# Machine-learning estimates for known or invented materials (not calculations)

ML-r²SCAN run on AgScSe2 (P2/m, no. 10) finished: mh* = 0.47 m₀
ML-r2SCAN+U run on WMo7CrRb21O38 (I-42m, no. 121) finished: mh* = 20.9 m₀
ML-r2SCAN+rVV10 run on CdCaKI5 (C2/c, no. 15) finished: mh* = 2.43 m₀
ML-r2SCAN+rVV10 run on YLiTe2 (R-3m, no. 166) finished: mh* = 0.55 m₀
ML-r2SCAN+U run on Y2GeO4 (Imma) finished: mh* = 1.25 m₀
ML-r²SCAN run on HfMgAg2O4 (Pbcn, no. 60) finished: mh* = 1.95 m₀
ML-r²SCAN run on Li6ZnF8 (I41/acd, no. 142) finished: mh* = 4.8 m₀
ML-r2SCAN, averaged at 300 K, over all directions run on Tb2O2S (P-3m1, no. 164) finished: direction-averaged hole mass = 1.09 m₀
ML-r²SCAN run on RhGa5Sc2O12 (Ia-3d, no. 230) finished: mh* = 5.1 m₀
ML-r²SCAN run on Ag2TiNa6C3O12 (Cmm2, no. 35) finished: mh* = 4.4 m₀
ML-r²SCAN run on AcRhO5 (P21/c) finished: mh* = 6.2 m₀
ML-r²SCAN run on SrTiAs2O8 (P3m1, no. 156) finished: mh* = 3.5 m₀
ML-r2SCAN+U+rVV10 run on In3Mn2Ca2KCl12 (P-1, no. 2) finished: mh* = 4.4 m₀
ML-r2SCAN+U run on WBeO4 (I41/a, no. 88) finished: mh* = 2.29 m₀
ML-r2SCAN+U run on MgCo2F6 (R3) finished: mh* = 33 m₀
ML-r2SCAN+rVV10 run on NaB7PO2N7F2 (P21/m) finished: mh* = 1.67 m₀
ML-r²SCAN run on Bi4TaO8Br (R3m) finished: mh* = 3.7 m₀
ML-HSE06 with spin-orbit coupling where it matters, averaged at 300 K, over all directions run on Pb6Hg3Cu2TiSr15O28 (P21/c, no. 14), carriers: holes finished: avg. mh* at the HSE06 level = 1.53 m₀
ML-r2SCAN+rVV10 run on Ag8Sc8SrBa7Te24 (P213, no. 198) finished: mh* = 0.81 m₀
ML-r²SCAN run on Sn2Ti2K2O7 (P-3m1, no. 164) finished: mh* = 1.27 m₀
ML-HSE06 with spin-orbit coupling where it matters, averaged at 300 K, over all directions run on Cr2Zn3O6 (C2/m, no. 12) finished: avg. mh* at the HSE06 level = 2.97 m₀
ML-r²SCAN run on UFrSbSe6 (Imma, no. 74) finished: mh* = 1.43 m₀
ML-r2SCAN+U+rVV10 run on Tl2CrBr3F (Cmmm) finished: mh* = 1.47 m₀
ML-r2SCAN+rVV10 run on HgBaSiS4 (Ama2, no. 40) finished: mh* = 1.26 m₀
ML-r2SCAN+rVV10 run on PbS2 (Pa-3) finished: mh* = 0.294 m₀
ML-r²SCAN run on CaP2 (P21/c, no. 14) finished: mh* = 0.74 m₀
ML-r²SCAN run on Sc2Hf5O13 (P-1) finished: mh* = 3.4 m₀
ML-r2SCAN+rVV10 run on LiRb2GeBr5 (Cmc21, no. 36) finished: mh* = 1.63 m₀
ML-r²SCAN run on K2SnN4O8 (P21/c, no. 14) finished: mh* = 3.7 m₀
ML-r2SCAN+rVV10 run on Th2H8Br2N4Se2Zn (P-1, no. 2) finished: mh* = 2.55 m₀
ML-r²SCAN run on C12H18 (P-1, no. 2) finished: mh* = 3.5 m₀
ML-r²SCAN run on ZnCa2Se2S (Cmc21, no. 36) finished: mh* = 1.21 m₀